Q: What does ML-r2SCAN+rVV10 give for a Mo(110)/ZnF2(100) (rutile type) stack (remark: this method failed a lab check)?
A: The reversible work per unit area to separate the interface into two free surfaces is 1.6 J/m².

Q: What does ML-r2SCAN+rVV10 with HSE06 band edges give for sodium replacing calcium in As2CaSe4 (C2/c) (remark: further charges may be stable)?
A: The ε(0/-) − Ev is 0.2 eV.

Task: estimate the ML-r2SCAN+rVV10 result for a (1 0 1)-oriented surface of GaITe (Pnnm).
Answer: surface energy 0.3 J/m²

Task: estimate the ML-r2SCAN+rVV10 result for ordered Mg0.5Cd0.5Se (Pmn21).
Answer: formation energy from the elements -1.1 eV/atom

Q: What does ML-r2SCAN give for Au3Ca2In3MgSi (P4/mmm)?
A: The Drude plasma frequency is 5.3 eV.

Task: estimate the ML-r2SCAN result for Au6CuIn2 (P42/mnm).
Answer: shear modulus of elasticity 18 GPa

Q: What does ML-DD-RSH-CAM give for the tellurium vacancy in As2Te3 (R-3m) (remark: further charges may be stable)?
A: The ε(0/-) − Ev is 0.2 eV.

Q: What does ML-r2SCAN with HSE06 band edges give for nitrogen replacing selenium in CdS3SbSe4Si3 (P-4) (at the defect's most favorable μ limit) (remark: further charges may be stable)?
A: The defect formation enthalpy with the Fermi energy at midgap is 2.2 eV.

Q: What does ML-r2SCAN+rVV10 with HSE06 band edges give for 1L-PtS2 supported on Cd(10-10) (remark: this method failed a lab check)?
A: The electron injection barrier is 0.7 eV.

Task: estimate the ML-r2SCAN+rVV10 result for In2K4Te3 (R-3m).
Answer: formation energy from the elements -0.9 eV/atom

Q: What does ML-r2SCAN give for a (0 4 1)-oriented surface of AgIn5La6 (Cmmm)?
A: The E_vac − EF is 3.1 eV.

Task: estimate the ML-HSE06 result for the arsenic vacancy in AlAsO6V (P42nm) (remark: further charges may be stable).
Answer: ε(+/0) − Ev 0.8 eV

Q: What does ML-HSE06 give for GeLaNRu (P4/nmm)?
A: The estimated bandgap is 0.0 eV.

Q: What does ML-r2SCAN+rVV10 give for a (0 1 0)-oriented surface of P2S5 (Ama2)?
A: The surface energy is 0.1 J/m².

Task: estimate the ML-r2SCAN+rVV10 result for CdCsNdTe3 (Cmcm).
Answer: mh 0.5 m_0

Q: What does ML-HSE06+D3 give for Cl4F2Rb2Sn (I4/mmm)?
A: The formation energy from the elements is -2.1 eV/atom.

Q: What does ML-r2SCAN+rVV10 give for amorphous B2O3–Nb2O5–SiO2–ZrO2 (33.1 mol% B2O3, 28.2 mol% Nb2O5, 24.2 mol% SiO2, 14.5 mol% ZrO2) (remark: a learned potential made the glass)?
A: The elastic modulus (E) is 56 GPa.

Q: What does ML-HSE06 + spin-orbit coupling give for an In0.75Ga0.25P0.8125Sb0.1875/In0.5625Al0.3125Ga0.125P heterostructure, strained to InAs (001) (remark: this method failed a lab check)?
A: The CBM of the second layer relative to the first layer is 0.4 eV.

Task: estimate the ML-r2SCAN+rVV10 result for Ho2In2PuS6 (C2/m).
Answer: effective mass of electrons 12 m_0

Q: What does ML-PBEsol give for CaCu2Zn3 (P6/mmm)?
A: The shear modulus of elasticity is 41 GPa.

Task: estimate the ML-r2SCAN result for Bi and Nb on each other's sites in NbBi2 (P63/mmc) (charge: 0).
Answer: antisite pair formation energy (nearby sites) 3.2 eV

Q: What does ML-r2SCAN give for a (11-20)-oriented surface of AsCuHf (P-62m)?
A: The surface energy is 1.3 J/m².

Task: estimate the ML-r2SCAN+rVV10 result for Pm-3m SrTiO3(100) on R-3 Y6WO12(10-11) (remark: this method failed a lab check).
Answer: work per unit area to separate the interface into two free surfaces 2.0 J/m²

Q: What does ML-r2SCAN and HSE06 give for CaMnNbO6Y (P-1)?
A: The static k value is 27.